Compound & Symmetry & System & Method & Remark & Result \\
\hline
Nd$_2$Mg$_2$O$_5$ & #55 & - & ML-r²SCAN & without LO-TO splitting & highest zone-center phonon frequency 693 cm⁻¹ \\
K2Cd4Ag2Te3Se3 & P2 & - & ML-r²SCAN+rVV10 & - & formation energy -0.7 eV per atom \\
InTiF$_4$ & #10 & - & ML-r²SCAN+U+rVV10 & - & hole mass 4 m_e \\
Cd$_2$ZnSe$_3$ & #44 & F$_{Se}$ center & ML-HSE & further charges may be stable & transition level above valence band (0/-1) 1.7 eV \\
Rb$_2$MgGeTe$_4$ & #5 & - & ML-r²SCAN+rVV10 & - & shear modulus 7 GPa \\
6H-SiC(0001) covered by Ta$_5$As$_4$ & - & - & ML-r²SCAN & - & interface energy 2.0 J/m² \\
GaAsP (P content 18.75%)/Ge heterojunction, pseudomorphic on GaAs(110) & - & - & ML-HSE06 with spin–orbit coupling & this method failed a lab check & electron barrier from the first layer into the second -0.1 eV \\
4H-SiC(0001) covered by ZrGa & - & - & ML-r²SCAN & - & interface energy 1.8 J/m² \\